Neural-network predictions for possibly hypothetical materials (not simulated directly).

At the ML-r2SCAN+rVV10 with HSE06 band edges level, single-layer PtS₂ in contact with Au(100) (remark: this method failed a lab check) shows an electron barrier of 0.91 eV. According to ML-r2SCAN+rVV10 with HSE06 band edges, single-layer SnSe₂ in contact with Sn(101) (remark: this method failed a lab check) has an electron barrier of 0.05 eV.